Calculated results with some random noise added

Formula; Space group; System; Method; Remark; Result
TiO2; P42/mnm; Sn migration by the interstitial mechanism, rutile, charge +4; approximate DFT (r2SCAN); -; migration barrier (along [1 0 0]) 1.67 eV
β-N4Si3; -; pair made of an O-on-N substitution and a C-on-Si substitution; approximate hybrid DFT (HSE06); "some electrons of C_Si–O_N(-3) may be the host's own; C_Si–O_N(-7) can rearrange into a lower defect; the host may rearrange around C_Si–O_N(-7); C_Si–O_N(-7) may not be converged; some electrons of C_Si–O_N(-7) may be the host's own"; transition level above valence band (-3/-7) 5.68 eV